Neural-network predictions for materials that may not exist (not simulated directly)

[ML-r2SCAN+rVV10] amorphous In9Se17Te74 (remark: a learned potential made the glass): mass density = 5.6 g/cm^3
[ML-r2SCAN+rVV10] amorphous Sn0.64Zr0.22Ga0.14O1.93 (remark: a learned potential made the glass): mass density = 6.2 g/cm^3
[ML-r2SCAN+rVV10] amorphous As13Sb19Se11Sn57 (remark: a learned potential made the glass): mass density = 6.0 g/cm^3
[ML-r2SCAN+rVV10] amorphous Sn0.47In0.27Zn0.26O1.605 (remark: a learned potential made the glass): mass density = 6.5 g/cm^3
[ML-r2SCAN+rVV10] amorphous S69Ta31 (remark: a learned potential made the glass): mass density = 6.4 g/cm^3
[ML-r2SCAN+rVV10] amorphous La64C36 oxide (remark: a learned potential made the glass): mass density = 5.6 g/cm^3
[ML-r2SCAN+rVV10] amorphous TeOxNy (N/(N+O) = 0.72) (remark: a learned potential made the glass): mass density = 4.9 g/cm^3
[ML-r2SCAN+rVV10] amorphous Si73Zr19Co8 oxynitride with 72% N (remark: a learned potential made the glass): mass density = 3.6 g/cm^3
[ML-r2SCAN+rVV10] amorphous Hf0.85Zr0.09Sc0.06OxNy (N/(N+O) = 0.15) (remark: a learned potential made the glass): mass density = 9.1 g/cm^3
[ML-r2SCAN+rVV10] amorphous Sb43Ga19Zr38 (remark: a learned potential made the glass): mass density = 6.6 g/cm^3
[ML-r2SCAN+rVV10] amorphous Ge61Ba39 oxide (remark: a learned potential made the glass): mass density = 4.8 g/cm^3
[ML-r2SCAN+rVV10] amorphous Si0.81Li0.11Na0.08O1.715 (remark: a learned potential made the glass): mass density = 2.3 g/cm^3
[ML-r2SCAN+rVV10] amorphous Ge4S19Si8Te69 (remark: a learned potential made the glass): mass density = 4.8 g/cm^3
[ML-DFT-r2SCAN] B10Co59Nb18W13 glass (remark: a learned potential made the glass): mass density = 10.5 g/cm^3
[ML-r2SCAN+rVV10] amorphous Sn0.44W0.27Ge0.27Y0.02O2.26 (remark: a learned potential made the glass): mass density = 5.7 g/cm^3
[ML-r2SCAN+rVV10] amorphous Hf0.7Al0.3OxNy (N/(N+O) = 0.08) (remark: a learned potential made the glass): mass density = 8.1 g/cm^3
[ML-r2SCAN+rVV10] amorphous Sn0.65Ga0.21W0.09Mg0.05O1.935 (remark: a learned potential made the glass): mass density = 6.3 g/cm^3
[ML-r2SCAN+rVV10] amorphous Si0.62Al0.19Ba0.1Y0.09OxNy (N/(N+O) = 0.5) (remark: a learned potential made the glass): mass density = 3.5 g/cm^3
[ML-r2SCAN+rVV10] amorphous Ga0.55Sn0.45O1.725 (remark: a learned potential made the glass): mass density = 6.0 g/cm^3
[ML-r2SCAN+rVV10] amorphous Hf74Mg26 oxide (remark: a learned potential made the glass): mass density = 8.4 g/cm^3
[ML-r2SCAN+rVV10] amorphous Hf0.44Ti0.22Zr0.18Y0.16O1.92 (remark: a learned potential made the glass): mass density = 7.0 g/cm^3
[ML-r2SCAN+rVV10] amorphous Sb66La34 oxide (remark: a learned potential made the glass): mass density = 5.9 g/cm^3
[ML-r2SCAN+rVV10] amorphous In75Sn16Si9 oxide (remark: a learned potential made the glass): mass density = 6.5 g/cm^3
[ML-DFT-r2SCAN] amorphous Mo79B17Nb4 (remark: a learned potential made the glass): mass density = 9.3 g/cm^3
[ML-r2SCAN+rVV10] amorphous Si0.62B0.15Sr0.12Al0.11O1.75 (remark: a learned potential made the glass): mass density = 2.6 g/cm^3
[ML-r2SCAN+rVV10] amorphous Mo69Sn21Al10 oxide (remark: a learned potential made the glass): mass density = 4.9 g/cm^3
[ML-DFT-r2SCAN] Cu64Fe36 glass (remark: a learned potential made the glass): mass density = 8.4 g/cm^3
[ML-r2SCAN+rVV10] amorphous Fe10S8Se82 (remark: a learned potential made the glass): mass density = 4.1 g/cm^3
[ML-r2SCAN+rVV10] amorphous As19Sn7Te74 (remark: a learned potential made the glass): mass density = 5.7 g/cm^3
[ML-r2SCAN+rVV10] amorphous W0.44Sn0.31Ga0.25O2.315 (remark: a learned potential made the glass): mass density = 5.8 g/cm^3
[ML-r2SCAN+rVV10] amorphous Sn0.42P0.28In0.21Zr0.09O2.035 (remark: a learned potential made the glass): mass density = 5.3 g/cm^3
[ML-DFT-r2SCAN] amorphous Ca71Zr18Mg11 (remark: a learned potential made the glass): mass density = 2.1 g/cm^3